Surrogate-model predictions

Compound, Space group, Case, Method, Result
4H-silicon carbide, "P63mc, #186", As–F complex (AsC–FC), ML-HSE06, binding energy (positive if they attract) (As_C(+1) + F_C(+3) → As_C–F_C(+4)) -1.06 eV
AlN (aluminum nitride), -, As–vacancy complex (AsN–VAl), surrogate HSE06, binding energy (positive if they attract) (between neutral defects) 4.35 eV
anatase titanium dioxide, -, Se–vacancy complex (SeO–VTi), ML-predicted HSE06, binding energy (positive if they attract) (Se_O(+2) + v_Ti(0) → Se_O–v_Ti(+2)) 3.81 eV
beta-gallium oxide, -, Hf–Nb complex (HfGa–NbGa), estimated HSE06, binding energy (positive if they attract) (Fermi level at mid-gap) -0.61 eV
HfZrO4 (HZO), "Pc, #7", "P–S complex (PHf–SO), chemically ordered alloy", surrogate HSE06, binding energy (positive if they attract) (between neutral defects) 1.28 eV
CuAu-type GaInAs2, -, "Zn–Co complex (Zn(In)–Co(i)), chemically ordered alloy", ML-estimated HSE06, binding energy (positive if they attract) (Zn_In(-1) + Co_i(+1) → Zn_In–Co_i(0)) 0.48 eV
diamond-cubic Ge, Fd-3m, Sb on Ge's site next to interstitial Na, ML-estimated HSE06, binding energy (positive if they attract) (Sb_Ge(+1) + Na_i(+1) → Sb_Ge–Na_i(+2)) -0.29 eV
wurtzite beryllium oxide, -, Zr–Na complex (Zr(Be)–Na(i)), estimated HSE06, binding energy (positive if they attract) (Zr_Be(0) + Na_i(-1) → Zr_Be–Na_i(-1)) 2.62 eV
ZnSe (zinc selenide), -, Ca–Cl complex (Ca(Zn)–Cl(i)), estimated HSE06, binding energy (positive if they attract) (between neutral defects) 0.34 eV
ferroelectric orthorhombic hafnium oxide, -, Mn–Mn complex (Mn(Hf)–Mn(i)), ML-predicted HSE06, binding energy (positive if they attract) (Mn_Hf(0) + Mn_i(+2) → Mn_Hf–Mn_i(+2)) 1.5 eV
tungstenite (tungsten disulfide), "P63/mmc, #194", Mg–Fe complex (Mg(W)–Fe(i)), ML-HSE06, binding energy (positive if they attract) (Mg_W(-1) + Fe_i(+2) → Mg_W–Fe_i(+1)) 1.9 eV
GaN (gallium nitride), -, Fe–Na complex (Fe(Ga)–Na(i)), ML-HSE06, binding energy (positive if they attract) (Fe_Ga(0) + Na_i(+1) → Fe_Ga–Na_i(+1)) 0.07 eV